Properties predicted by machine learning for known or invented materials (not calculations)

La₅Sn₃N₉ in Cmce, no. 64
functional: ML-r2SCAN shifted to the HSE06 gap
estimated absorption onset relative to the band gap: 0.231 eV

BaCoF₄ in I4/mcm, no. 140
functional: ML-r2SCAN+U shifted to the HSE06 gap
estimated absorption onset relative to the band gap: 0.591 eV